Approximate values: calculated results with some random noise added.

At the approximate r²SCAN level, the segregation energy at the deepest site for osmium in silver at 450 K is -0.12 eV.
With the approximate r²SCAN with HSE06 band edges functional, the hole barrier for CdS(000-1) with a Fe3Si overlayer (remark: this method failed a lab check: a barrier's change between two contacts on one III–V crystal; this method failed a lab check: a barrier's change between two nitrides or other such compounds on Si or Ge) works out to about 2.13 eV.
Checked the approximate r²SCAN conduction band offset (Ge less Si) for the interface of germanium grown on (110) silicon and got about 0.0 eV.
The approximate HSE functional places the binding energy (positive if they attract) (between neutral defects) for Nb on Mo's site next to P on S's site in 2H-MoS2 (P63/mmc) at -0.1 eV.
[approximate r²SCAN] The lowest energy found relative to the nearest pair (charge 0, 4.47 Å apart) for a Mg–Ge defect pair (Mg_Ga–Ge_Ga) in beta-gallium(III) oxide (C2/m) is about 0.01 eV.
The approximate r²SCAN+rVV10 with HSE06 band edges prediction for the conduction offset (film less substrate) of an InGaSb2(001) [zincblende (100)]/BiOBr(001) stack is about 0.50 eV.
This section concerns Ga on Mg's site next to Li on Mg's site in MgO (Fm-3m), whose transition level above valence band (0/-2) in approximate r²SCAN is about 5.4 eV.
With the approximate HSE functional, the binding energy (positive if they attract) (between neutral defects) for Cd on Ga's site next to Li on Ga's site in wurtzite GaN (P63mc) (remark: the host may rearrange around Cd_Ga–Li_Ga(0)) works out to about 0.9 eV.
In the case of a vacancy–Ge defect pair (V_Si–Ge_Si) in beta-silicon nitride (P63/m) (remark: Ge_Si–v_Si(-4) may not be converged; Ge_Si–v_Si can rearrange into a lower defect), the transition level above valence band (-2/-4) from approximate HSE is about 2.94 eV.
The approximate HSE number for the segregation energy (from the interior of In0.25Ga0.75N) of interstitial Cl at the In0.25Ga0.75N/GaN(0001) interface (2.85×10¹⁴ per cm²) is about -0.26 eV.
Our approximate r²SCAN+rVV10 with HSE06 band edges estimate of the valence offset (film less substrate) for a CaMg2Sb2(0001)/ilmenite-type CaSnO3(0001) stack is 4.22 eV.
Based on approximate r²SCAN, the migration barrier (in all three dimensions) for vacancy-assisted diffusion of substitutional As on N sites in TiN (titanium mononitride) is estimated at 3.5 eV.
The electron barrier from the first layer into the second for Al0.5625Ga0.4375Sb/AlSb on AlSb(001), according to approximate HSE06 with spin–orbit coupling, is about 0.1 eV.
For reference, the approximate r²SCAN top of the highest hop in which the guest moves for vacancy-assisted diffusion of substitutional Ga on Ti sites in anatase titania (I41/amd, -5 charge state) (remark: The guest and the vacancy have formal charges of one sign, so they may repel, and be kept together only by the definition) is 2.26 eV.
For a system consisting of the Si1−xSnx (x = 0.125)–Ge1−xSnx (x = 0.03125) heterointerface on Ge(001), the approximate HSE06 with spin–orbit coupling hole barrier from the first layer into the second is about -0.43 eV.
Based on approximate HSE, the energy relative to the main interface site (in place of Ge, in the second atomic layer of Ge) for Cu as an interstitial at the interface of Ge on Si(111) (1.95×10¹⁴ per cm²) (remark: another sort of site lies lower) is estimated at about -0.21 eV.
Our approximate PBE0 estimate of the transition level above valence band (0/-3) for Mg on Zn's site next to a vacancy of Ga in InGaZnO4 (P2/m, an ordered alloy) (remark: the host may rearrange around Mg_Zn–v_Ga(0)) is about 1.6 eV.
Approximate r²SCAN puts the unrelaxed work of separation for crystalline Ni3Mo on top of amorphous HfO2, with 2 O/nm² at the interface (remark: a learned potential made the glass) at about 2.48 J/m².
